Surrogate-model predictions

crystal & symmetry & system & functional & remark & result \\
\hline
anatase TiO2 & - & complex of a Mn interstitial and interstitial Na & surrogate HSE06 & shallow levels aren't counted & ε(+3/+2) above the valence band maximum 2.68 eV \\
β-Si3N4 & - & substitutional P on the Si site with Y at a site normally held by Si as its nearest neighbour & surrogate HSE06 & shallow levels aren't counted & transition level above valence band (+1/0) 0.42 eV \\
alpha-Al2O3 & - & nearest-neighbor pair of P substituting for O and Li at an Al site & ML-HSE06 & shallow levels aren't counted & transition level above valence band (-1/-2) 3.89 eV \\
wurtzite AlN & P63mc & Li in place of one Al atom beside As substituting for N & ML-predicted HSE06 & shallow levels aren't counted & transition level above valence band (+3/+2) 0.94 eV \\
4H-SiC & - & Ge-on-Si substitution as a nearest neighbour of the Ru-on-C substitution & estimated HSE06 & shallow levels aren't counted & (+1/0) level measured from the valence band maximum 2.14 eV \\
Si2N2O & Cmc21 & interstitial Cu immediately neighbouring Li on the Si sublattice & ML-HSE06 & shallow levels aren't counted & ε(0/-1) referenced to the valence band edge 1.94 eV \\
zinc-blende ZnSe & F-43m & Hf on Zn's site next to Zr on Zn's site & ML-HSE06 & shallow levels aren't counted & +4/+2 thermodynamic level (from VBM) 1.08 eV \\
diamond cubic Si & Fd-3m & Al-on-Si substitution and an interstitial Mn atom on neighbouring sites & surrogate HSE06 & shallow levels aren't counted & transition level above valence band (+1/0) 0.88 eV \\